compound & space group & case & functional & remark & result \\
\hline
As2O3 & P42/n & - & ML-DFT-HSE06 & - & static εr 6.37 \\
FrCaAlF6 & Imma & - & ML-DFT-r2SCAN & - & formation energy from the elements -3.84 eV atom⁻¹ \\
glassy Bi0.52Ga0.25Ta0.11Pb0.12O1.55 & - & - & ML-r2SCAN+rVV10 & a learned potential made the glass & formation energy relative to the pure elements -1.72 eV atom⁻¹ \\
Ag3Sb/InAs(100) & - & - & ML-DFT-r2SCAN & - & energy per unit interface area 0.53 J/m2 \\
tetragonal silver selenogallate (AgGaSe2) & No. 122 & migration of the Ag vacancy, ion charge: 1, path: the easiest & ML-r2SCAN+rVV10 on a learned potential's paths & - & migration energy barrier 0.46 eV \\
orthorhombic RbO(001)/hexagonal Si3N4(10-10) heterostructure & - & - & ML-r2SCAN+rVV10 with HSE06 band edges & - & band offset VBM(RbO) − VBM(Si3N4) 2.48 eV \\
monoclinic RbSb2Ta & No. 15 & - & ML-DFT-r2SCAN & - & formation energy from the elements -0.27 eV atom⁻¹ \\
K2Ta2Nb2O11 & C2 & at 300 K & ML-r2SCAN+U & - & κL (isotopically pure) 1.87 W m-1 K-1 \\